Machine-learning estimates for materials that may not exist.

the AlxGa1−xP (x = 0.75)–GaAs0.75P0.125Sb0.125 heterointerface, pseudomorphic on InP(001) was studied in ML-HSE06 + SOC (remark: this method failed a lab check), where its barrier height for holes going from Al0.75Ga0.25P to GaAs0.75P0.125Sb0.125 equals -0.72 eV.
MgAuF6 (space group C2/c) was studied in ML-r2SCAN, where its electron band mass equals 9.9 m0.
Within ML-r2SCAN+U, CaPu(PO4)2 (space group P6/mcc) (at 300 K) is found to have an isotopically pure lattice thermal conductivity of 3.5 W/m·K.
The (01-12) surface of Ni3FeGe4 (space group R3) was studied in ML-r2SCAN, where its surface energy σ equals 1.03 J m⁻².
a-GeO2-Al2O3 (molar ratio 93.6:6.4) was studied in an ML model of a learned potential, where its ρ equals 3.11 g/cm3.
Within ML-r2SCAN, the ScHfCu (001) surface (space group P4/nmm) is found to have a work function Φ of 3.33 eV.
Within ML-HSE06, the point defect Mo_Ca in Ca2SiO4 (space group R-3) (remark: further charges may be stable) is found to have a (+1/0) level relative to the valence band maximum of 4.42 eV.
Within ML-r2SCAN, Zr3ScGa5Pd6Au7 (space group C2/m) is found to have a Drude plasma frequency of 3.46 eV.
Zr4ZnC2S (space group P-6m2) was studied in ML-r2SCAN, where its bulk modulus B equals 140 GPa.
Within ML-r2SCAN, crystalline CaC on amorphous Al2O3 with 7 O/nm² between them (remark: a learned potential made the glass) is found to have a rigid work of separation of 2.31 J m⁻².
a tetragonal PbTiO3(100)/trigonal CaMg2N2(0001) junction was studied in ML-r2SCAN+rVV10 (remark: this method failed a lab check), where its interfacial work of separation equals 2.02 J m⁻².
Sr3Ga2O6 (space group P2_1/c) (at 300 K) was studied in ML-r2SCAN, where its isotopically pure lattice thermal conductivity equals 1.76 W/m·K.
a film of cubic Pd13Te3(100) on orthorhombic LaAsTe(101) was studied in ML-r2SCAN+rVV10 with HSE06 band edges (remark: this method failed a lab check), where its Schottky barrier to the conduction band equals 0.25 eV.
Within ML-HSE06, BTiF7 (space group Pmmn) is found to have a predicted energy gap of 6.30 eV.
The point defect C_O in Rh2O3 (space group Pbcn) was studied in ML-HSE06 (remark: further charges may be stable), where its (0/-1) level relative to the valence band maximum equals 1.18 eV.
Within ML-r2SCAN+rVV10 with HSE06 band edges, the trigonal CaSb2O6(10-12)/trigonal SiO2(10-10) heterojunction, lattice match 2 is found to have a barrier height for holes going from CaSb2O6 to SiO2 of 0.02 eV.